Rough figures, taken from calculations and perturbed at random

Q: What does approximate r²SCAN give for Hᵢ diffusion in Si₂N₂O in Cmc2₁ (orthorhombic, q = +1)?
A: The migration barrier (along [0 0 1]) is 1.55 eV.

Task: estimate the approximate r²SCAN result for Si-vacancy-assisted migration of Si-site Te in Si in Fd-3m (diamond-cubic, q = 0, unpaired electrons: 2) (remark: If the spin changes on the way, to 0 unpaired electrons, the barrier in r2SCAN could be as low as 1.95 eV; If the spin changes on the way, to 0 unpaired electrons, the barrier in HSE06 could be as low as 1.97 eV).
Answer: migration barrier (in all three dimensions) 2.65 eV

Q: What does approximate HSE give for Ruᵢ diffusion in AlAs in F-43m (zinc-blende, q = 0, unpaired electrons: 2)?
A: The migration barrier (in all three dimensions) is 1.73 eV.

Task: estimate the approximate r²SCAN result for Snᵢ diffusion in ZrO₂ in P2₁/c (monoclinic, q = +4).
Answer: migration barrier (along [1 0 1]) 2.2 eV

Q: What does approximate HSE give for Ar migration by the interstitial mechanism in InGaAs2 in P-4m2 (ordered zinc-blende, charge 0) (remark: In r2SCAN, at the highest saddle, a mostly filled level lies 0.19 eV above the host's conduction edge, so with that method's gap the defect may not hold this charge there)?
A: The migration barrier (within the (0 0 1) plane) is 1.28 eV.

Q: What does approximate r²SCAN give for Ga-vacancy-assisted migration of Ga-site Ca in GaSb in F-43m (zinc-blende, q = -4) (remark: The guest and the vacancy have formal charges of one sign, so they may repel, and be kept together only by the definition)?
A: The migration barrier (in all three dimensions) is 2.26 eV.

Task: estimate the approximate r²SCAN result for Gaᵢ diffusion in TiO₂ in I4₁/amd (anatase, q = +3).
Answer: migration barrier (in all three dimensions) 1.33 eV

Q: What does approximate HSE give for Hᵢ diffusion in BAs in F-43m (zinc-blende, q = -1)?
A: The migration barrier (in all three dimensions) is 0.92 eV.

Q: What does approximate r²SCAN give for Se-vacancy-assisted migration of Se-site N in WSe₂ in P6₃/mmc (bulk 2H, q = +1)?
A: The migration barrier (within the (0 0 1) plane) is 3.2 eV.

Q: What does approximate r²SCAN give for Alᵢ diffusion in LiTaO₃ in R3c (rhombohedral, q = +3)?
A: The migration barrier (within the (0 0 1) plane) is 2.27 eV.

Task: estimate the approximate r²SCAN result for O-vacancy-assisted migration of O-site S in HfO₂ in P2₁/c (monoclinic, q = +2).
Answer: migration barrier (within the (1 0 0) plane) 2.36 eV

Q: What does approximate HSE give for As-vacancy-assisted migration of As-site S in GaAs in F-43m (zinc-blende, q = +2) (remark: The guest and the vacancy have formal charges of one sign, so they may repel, and be kept together only by the definition)?
A: The migration barrier (in all three dimensions) is 2.15 eV.

Task: estimate the approximate r²SCAN result for Arᵢ diffusion in Sc₂O₃ in Ia-3 (bixbyite, q = 0).
Answer: migration barrier (in all three dimensions) 2.77 eV

Q: What does approximate r²SCAN give for Snᵢ diffusion in Si₃N₄ in P6₃/m (β-phase, q = +2)?
A: The migration barrier (along [0 0 1]) is 0.25 eV.

Task: estimate the approximate HSE result for Beᵢ diffusion in InP in F-43m (zinc-blende, q = +2).
Answer: migration barrier (in all three dimensions) 1.08 eV

Task: estimate the approximate HSE result for In migration by the interstitial mechanism in YOF in R-3m (rhombohedral, charge +1).
Answer: migration barrier (within the (0 0 1) plane) 1.57 eV